Formula; Symmetry; Theory; Result
hexagonal ThPtW; P-62m; ML-DFT (r2SCAN); energy of cohesion 7.05 eV/atom
HfZrMoNi; P21/m; ML-DFT (r2SCAN); maximum plasma frequency 3.80 eV